{"formula": "Zr2Ni3Zn", "sg": "P63/mmc", "xc": "ML-r²SCAN", "highest plasma frequency [eV]": 3.61}
{"formula": "SrLaIn₁₀Cu₂Pt₂", "sg": "P2₁2₁2₁", "xc": "ML-r²SCAN", "highest plasma frequency [eV]": 4.41}
{"formula": "Mg₃CrCo₈", "sg": "R3m", "xc": "ML-r²SCAN", "highest plasma frequency [eV]": 4.60}
{"formula": "La₂Pd₈As", "sg": "Amm2", "xc": "ML-r²SCAN", "highest plasma frequency [eV]": 3.68}